Output of a DFT surrogate for possibly hypothetical materials (not calculations):

formula & theory & remark & static dielectric constant ε_0 \\
\hline
amorphous Sc43Se57 & ML-r²SCAN & a learned potential made the glass & 19.2 \\
glassy Nb0.67Si0.33O2.335 & ML-r²SCAN & a learned potential made the glass & 13.3 \\
glassy Al0.46Y0.43Si0.11O1.555 & ML-r²SCAN & a learned potential made the glass & 12.1 \\
glassy Si0.82Ba0.11B0.07O1.855 & ML-r²SCAN & a learned potential made the glass & 5.17 \\
glassy Nb0.65Mg0.35O1.975 & ML-r²SCAN & a learned potential made the glass & 19.2 \\
amorphous Ti63Ba19Ta18 oxide & ML-r²SCAN & a learned potential made the glass & 23.2 \\
amorphous Sc82La18 oxide & ML-r²SCAN & a learned potential made the glass & 21.8 \\
glassy Hf0.53Si0.3Ba0.17O1.83 & ML-r²SCAN & a learned potential made the glass & 12.3 \\